Rough figures, taken from calculations and perturbed at random

## BeO, Hf_i with charge +2, wurtzite
approximate r2SCAN results
activation energy for migration (within the (0 0 1) plane): 2.57 eV

## cubic diamond (C), complex of the N-on-C substitution and one B atom in place of a host C atom at nearest-neighbour separation
approximate HSE06 results
transition level above valence band (0/-1): 4.74 eV

## 4H-SiC, fluorine in place of one carbon atom
approximate HSE06 results
location of ε(0/-1) above the valence band edge: 3.18 eV

## rhombohedral LaAlO3, substitutional F on the O sublattice beside a F atom occupying an O site
approximate HSE06 results
Fermi-level-dependent binding energy at the conduction band's bottom: -0.31 eV